# Approximate values from a learned model for known or invented materials

## B-ended CuAl2-type dimolybdenum boride (001) covered by CuAu(101)
ML-r²SCAN+rVV10 results
remark: this method failed a lab check
work of separation: 3.00 J/m²

## KNp(FeO4)2 (space group P-1, no. 2)
ML-r²SCAN and HSE06 results
static dielectric constant: 12.1